Machine-learning estimates, not calculations

{"compound": "Ac(100)/YPd₃(100) interface", "method": "estimated r2SCAN+rVV10", "work of separation [J/m²]": 3.4}
{"compound": "Zn(0001)/PdSi(011) interface", "method": "estimated r2SCAN+rVV10", "remark": "this method has passed no lab check, and failed one on pairs that react", "work of separation [J/m²]": 1.7}
{"compound": "ZrH₂(101)/Pt(110) interface", "method": "estimated r2SCAN+rVV10", "work of separation [J/m²]": 4.2}
{"compound": "Pm(0001)/BaPd(010) interface", "method": "estimated r2SCAN+rVV10", "work of separation [J/m²]": 1.3}
{"compound": "Ca(001)/Al-ended Ti₂AlC(0001) interface", "method": "estimated r2SCAN+rVV10", "remark": "this method has passed no lab check, and failed one on pairs that react", "work of separation [J/m²]": 1.5}
{"compound": "Ti₂AlC(0001)/Cu₂CdSnS₄(001) interface", "method": "estimated r2SCAN+rVV10", "remark": "this method failed a lab check: work of separation", "work of separation [J/m²]": 3.5}
{"compound": "NaLuS₂(101̄4)/LaSF(101) interface", "method": "estimated r2SCAN+rVV10", "work of separation [J/m²]": 1.1}
{"compound": "Pd(111)/K-ended KMgF₃(001) interface", "method": "estimated r2SCAN+rVV10", "remark": "this method failed a lab check: a work of adhesion's change between two substrates", "work of separation [J/m²]": 0.4}